# Approximate values from a learned model

crystal & space group & method & VLT (10 nm film) [%] \\
\hline
CaBa2Mg4Sn3 & P-4m2 & ML-r²SCAN & 22.2 \\
Sc2Cr4Co10Ge11 & P4/m & ML-r²SCAN & 23.7 \\
Pd8In2Hf & C2/m & ML-r²SCAN & 24.7 \\
orthorhombic Nb$_{6}$PbTe & Cmcm, No. 63 & ML-r²SCAN & 18.4 \\
hexagonal Sc$_{5}$AlTe$_{2}$O & P6$_{3}$/mcm, No. 193 & ML-r²SCAN & 36.7 \\
monoclinic In$_{2}$Si$_{3}$Zn$_{2}$ & C2/m, No. 12 & ML-r²SCAN & 13.3 \\
NbPd2Pt & I4/mmm & ML-r²SCAN & 12.2 \\
tetragonal CaMnPt$_{6}$ & P4/mmm, No. 123 & ML-r²SCAN & 18.7 \\